ML-r2SCAN+U shifted to the HSE06 gap predicts that BiMnO4 (P2/c, #13) has a direct optical absorption onset E_onset at 1 μm⁻¹ of 1.4 eV.

ML-r2SCAN+rVV10 and r2SCAN gives Pb6Se5S (C2/m, #12) a single-crystal elastic constant C44 of 39 GPa.

ML-r²SCAN gives Rh2PtSn4 (R-3m, #166) a DOS at the Fermi level (SOC included) of 0.40 per eV per atom.

ML-r²SCAN predicts that Mn5Rh4Ir (C2/m, #12) has a DOS at EF of 0.7 per eV per atom.